| Compound | Symmetry | System | Method | Remark | Result |
|---|---|---|---|---|---|
| a-Ta₀.₇Pr₀.₃O₂.₂–GaN interface | - | - | ML-r2SCAN with hybrid band edges | a learned potential made the glass; this method failed a lab check; 4f levels left out | conduction band offset Ec(insulator) − Ec(semiconductor) 1.57 eV |
| Co(0001) on CaMoO4(001) (scheelite structure) | - | - | ML-r2SCAN+rVV10 with HSE06 band edges | - | n-type Schottky barrier height 0.72 eV |
| R-3m CuRhO2(10-14) on P42/mnm TiO2(110) | - | - | ML-r2SCAN+rVV10 | this method failed a lab check | work of interfacial separation 1.21 J/m2 |
| LiZnPS4 | Pna21 | (100) surface, from the bulk band edges | ML-r²SCAN | - | IP 6.49 eV |
| film of Rh₃Si on a-Al₂O₃ | - | - | ML-r²SCAN | a learned potential made the glass | work of adhesion Wad for rigid separation 1.25 J/m2 |
| Ba₃BSb₃Ru₂O₁₁ | P6₃/mmc, #194 | at 300 K | ML-r²SCAN | - | κ_lat without phonon-isotope scattering 2.03 W/mK |
| Fd-3m ZnAl2O4(111) on Pna21 BeSiN2(100) | - | - | ML-r2SCAN+rVV10 | this method failed a lab check | work of interfacial separation 3.16 J/m2 |
| Sr₂ZnHfS₅ | Cmc2₁, #36 | - | ML-r²SCAN | - | modulus of elasticity in shear 28.9 GPa |
| BaSbO₂Cl | Cmcm, #63 | point defect Se(Sb) | ML-r2SCAN with HSE06 band edges | further charges may be stable | (+/0) charge transition level above the VBM 2.04 eV |
| Na(NH₃)₂NH₂ | C222₁, #20 | - | ML-r2SCAN+rVV10 | - | hole effective mass 5.9 mₑ |
| ZnAs₂(100) [P2₁/c] covered by MoB₂(011̄2) [R3̄m] | - | - | ML-r2SCAN+rVV10 | this method failed a lab check | work of interfacial separation 1.90 J/m2 |
| NaSc₃S₅ | P2₁/m, #11 | (100) facet | an ML model of the study of adsorption in HSE06+D4 (starting from r2SCAN+rVV10's structures) | - | CO adsorption energy (HSE06+D4) -0.58 eV |